crystal	space group	case	functional	remark	transition level above valence band (0/-1) [eV]
Ba₈Al₁₀O₅(BO₃)₁₂	P1̄, no. 2	Be_B	ML-r2SCAN with HSE06 band edges	further charges may be stable	1.8